Surrogate-model predictions for materials that may not exist (not first-principles results).

| crystal | symmetry | case | theory | E_vac − E_VBM [eV] |
|---|---|---|---|---|
| In₂MnBa₅O₉(010) surface | Cc, monoclinic | - | ML-r²SCAN | 2.66 |
| Ca₂Ba₂P₂O(001) surface | P1̄, triclinic | - | ML-r2SCAN+rVV10 | 2.49 |
| AlGaZnO₄(401̄) surface | C2/m, monoclinic | - | ML-r²SCAN | 6.51 |
| trirutile zinc tantalate(100) surface | - | - | ML-r2SCAN+rVV10 | 8.02 |
| Sn9O10 | P-1 | (001) surface | ML-r2SCAN+U | 5.17 |
| Bi₅Lu₂YbO₁₂(011) surface | Cccm, orthorhombic | - | ML-r²SCAN | 5.12 |
| ordered W₀.₅Mo₀.₅Te₀.₅Se₁.₅(110) surface | Pmn2₁, orthorhombic | - | ML-r2SCAN+rVV10 | 4.93 |
| YSF | P-6m2 | (20-21) surface | ML-r²SCAN | 5.87 |
| PdNa₂O₃(101̄) surface | C2/m, monoclinic | - | ML-r2SCAN+rVV10 | 4.61 |
| VSr₂N₃(010) surface | Cmce, orthorhombic | - | ML-r²SCAN | 2.40 |
| monostrontium ruthenate(201) surface | C2/m, monoclinic | - | ML-r²SCAN | 3.73 |
| InLaBa₃S₆(123̄2) surface | R3̄c, rhombohedral | - | ML-r²SCAN | 4.61 |
| LuMoNb₃O₁₂(001) surface | P2/m, monoclinic | - | ML-r²SCAN | 8.29 |
| disodium dimolybdate(100) surface | C2/c, monoclinic | - | ML-r²SCAN | 7.34 |
| Zn2HfSe4 | I-4 | (105) surface | ML-r2SCAN+rVV10 | 6.07 |
| Bi₂SCl₄(010) surface | Ima2, orthorhombic | - | ML-r2SCAN+D4 | 7.21 |
| ordered HgSe₀.₅S₀.₅(112̄1) surface | P3₁21, trigonal | - | ML-r2SCAN+rVV10 | 5.83 |
| C₂₀H₂₀S₄Sn(110) surface | I4̄, tetragonal | - | ML-r²SCAN | 5.35 |
| La2SnO5 | P-3m1 | (0001) surface | ML-r²SCAN | 5.68 |
| ordered Mg₀.₅Cd₀.₅Te(100) surface | I4̄2d, tetragonal | - | ML-r²SCAN | 5.85 |
| Y₃ONSe₂(010) surface | C2/m, monoclinic | - | ML-r²SCAN | 4.42 |
| AsSN(010) surface | Cc, monoclinic | - | ML-r2SCAN+rVV10 | 5.99 |
| Cu₃AuI₄(112̄0) surface | R3m, rhombohedral | - | ML-r²SCAN | 5.13 |
| PdHf₄Sr₂BaO₁₃(110) surface | P2₁/c, monoclinic | - | ML-r²SCAN | 5.06 |
| Cd₃Te₂Se(133̄) surface | Cc, monoclinic | - | ML-r²SCAN | 5.67 |
| RuCs₃O₃(130) surface | Cmcm, orthorhombic | - | ML-r²SCAN | 1.65 |
| B₇H₁₀C₁₆(111) surface | Ibca, orthorhombic | - | ML-r²SCAN | 5.39 |
| Cs4NbSbS3 | R3m | (11-20) surface | ML-r2SCAN+rVV10 | 2.56 |
| CuScSnSe3 | P21/m | (110) surface | ML-r²SCAN | 4.69 |
| MgSi₇Se₃S₈(001) surface | P1̄, triclinic | - | ML-r2SCAN+rVV10 | 6.03 |
| HfLa₂O₅(210) surface | Pnma, orthorhombic | - | ML-r2SCAN+U+rVV10 | 6.04 |
| InSrF₅(101̄) surface | C2/c, monoclinic | - | ML-r²SCAN | 8.71 |